Machine-learning estimates, not calculations

Formula & Method & Remark & Ideal work of separation (W_sep) [J m-2] \\
\hline
cubic YRh2(110) covered by cubic TbZn(110) & ML-r²SCAN+rVV10 & - & 3.32 \\
orthorhombic V3B4(001) covered by hexagonal Sr(10-11) & ML-r²SCAN+rVV10 & - & 1.48 \\
tetragonal SrMoO4(001) covered by cubic Cu3NbSe4(100) & ML-r²SCAN+rVV10 & - & 0.77 \\
Cmcm ScGe(111) on Fm-3m Rh(111) & ML-r²SCAN+rVV10 & - & 3.82 \\
P4/nmm AcOCl(001) on P63/mmc CaIn2P2(10-10) & ML-r²SCAN+rVV10 & - & 0.2 \\
orthorhombic CuSbS2(001) covered by trigonal CaZn2P2(10-11) & ML-r²SCAN+rVV10 & - & 0.57 \\
P-3m1 CaCd2P2(10-11) on Ima2 Sr2In2O5(100) & ML-r²SCAN+rVV10 & - & 1.3 \\
cubic NaCl(100) covered by cubic Rh(110) & ML-r²SCAN+rVV10 & this method failed a lab check: work of separation & 0.83 \\
cubic Cr3Si(100) covered by cubic Rh(111) & ML-r²SCAN+rVV10 & - & 5.49 \\
W(110) [Im-3m] covered by cubic ScAl3(110) & ML-r²SCAN+rVV10 & - & 3.63 \\
hexagonal CuS(0001) covered by hexagonal Ti2GaC(0001) & ML-r²SCAN+rVV10 & - & 4.91 \\
P-3m1 Ni2In3(10-10) on Pbcm TlF(100) & ML-r²SCAN+rVV10 & this method failed a lab check: work of separation & 0.56 \\